Estimates, from a fitted model

Table. ML-estimated hardness [GPa].
Mn₂.₄₆Fe₀.₂Rh₅Si₂ | 6.9
Y₃AlN | 9
NaCu3NO6 | 2.6
Ga₂LaP₃Sb₂Sr₃ | 3.6
TaAlS₂ | 4.6
Pt0.9Au0.1 (Fm-3m) | 1.3
Ag₀.₈₇Mg₀.₁₃ | 1.6
hexagonal Pb₀.₅₂Bi₀.₄₈ (P6₃/mmc) | 0.41
LaGd₂SbO₇ | 9
DyRhSb0.99Te0.01 | 4.9
hexagonal VGe₂ (P6₄22) | 7.4
Mn₂.₁₅Ir₅Ge₀.₆B₁.₄ | 7.7
Zr₀.₉₂Ti₀.₀₈Si₂ | 11
Co₄Si | 6.0